Learned estimates of DFT results for real and hypothetical materials (not simulated directly)

a CuZn (110) coating on KCl (110) was studied in ML-r2SCAN+rVV10 with HSE06 band edges, where its Ec − EF at the interface equals 2.99 eV.